Properties predicted by machine learning for real and hypothetical materials (not simulated directly).

Formula & Symmetry & Method & RI at 589 nm (polarization ⊥ c) \\
\hline
Na2Li2TiSe4 & I-42m & ML-r2SCAN+rVV10 shifted to the HSE06 gap & 2.31 \\
CsInO2 & R-3m, rhombohedral & ML-r2SCAN shifted to the HSE06 gap & 2.03 \\
6H-perovskite Ba3NdRu2O9 & P6_3/mmc, hexagonal & ML-r2SCAN shifted to the HSE06 gap & 2.31 \\
CrTaO4 & I4_1md, tetragonal & ML-r2SCAN+U shifted to the HSE06 gap & 2.24 \\
Ra2NiWO6 & P4_2mc, tetragonal & ML-r2SCAN+U shifted to the HSE06 gap & 2.22 \\
InF2Br & R-3m, rhombohedral & ML-r2SCAN+rVV10 shifted to the HSE06 gap & 1.73 \\
LiGdSe2 & R-3m & ML-r2SCAN+rVV10 shifted to the HSE06 gap & 2.73 \\
Li2NbPN4 & I-4, tetragonal & ML-r2SCAN shifted to the HSE06 gap & 2.40 \\
CaHfOS2 & P4/mmm, tetragonal & ML-r2SCAN shifted to the HSE06 gap & 2.69 \\
C2H3FeO5 & I-42d, tetragonal & ML-r2SCAN+rVV10 shifted to the HSE06 gap & 1.70 \\
Fr3Ce(AsO4)2 & P6_3, hexagonal & ML-r2SCAN+U shifted to the HSE06 gap & 1.70 \\
NaTlAg2Se2O8 & P63 & ML-r2SCAN shifted to the HSE06 gap & 1.89 \\
Li2SrGeO4 & I-42m, tetragonal & ML-r2SCAN shifted to the HSE06 gap & 1.76 \\
Pu2O2Se & P-3m1, trigonal & ML-r2SCAN shifted to the HSE06 gap & 3.04 \\
BaLa2PdO5 & P4/mbm, tetragonal & ML-r2SCAN shifted to the HSE06 gap & 2.20 \\
LaPuCd2P2O2 & P4mm, tetragonal & ML-r2SCAN shifted to the HSE06 gap & 3.28 \\
KZnScF6 & P4_2nm, tetragonal & ML-r2SCAN shifted to the HSE06 gap & 1.44 \\
Ra2Ti7O16 & R-3, rhombohedral & ML-r2SCAN shifted to the HSE06 gap & 2.39 \\
Rb3RuO3Cr & R3c, rhombohedral & ML-r2SCAN shifted to the HSE06 gap & 2.16 \\
Sn3Se2S4 & P3m1, trigonal & ML-r2SCAN shifted to the HSE06 gap+SOC & 3.25 \\
Na3CeIr3S8 & R-3m & ML-r2SCAN+rVV10 shifted to the HSE06 gap & 3.44 \\
K4MgTe3 & I4/mcm, tetragonal & ML-r2SCAN+rVV10 shifted to the HSE06 gap & 2.18 \\
ZnNiPt3O8 & R-3m & ML-r2SCAN+U shifted to the HSE06 gap & 2.56 \\
EuGa2Te4 & P4/nbm, tetragonal & ML-r2SCAN+rVV10 shifted to the HSE06 gap & 3.05 \\
KCsMnCl6 & P312, trigonal & ML-r2SCAN+U+rVV10 shifted to the HSE06 gap & 2.00 \\
KRbPaCl6 & P-31c, trigonal & ML-r2SCAN+rVV10 shifted to the HSE06 gap & 1.62 \\
AgBiSrF6 & P-31c, trigonal & ML-r2SCAN shifted to the HSE06 gap+SOC & 1.66 \\
K2AuH5 & I4mm & ML-r2SCAN shifted to the HSE06 gap & 2.03 \\
Ag5AuF8 & I-4m2 & ML-r2SCAN shifted to the HSE06 gap & 2.12 \\
MgPdTeO6 & P-31c, trigonal & ML-r2SCAN shifted to the HSE06 gap & 2.41 \\
KAg2IrBr6 & P6_1, hexagonal & ML-r2SCAN+rVV10 shifted to the HSE06 gap & 2.11 \\
Pb2SeI2 & R-3m, rhombohedral & ML-r2SCAN shifted to the HSE06 gap+SOC & 3.99 \\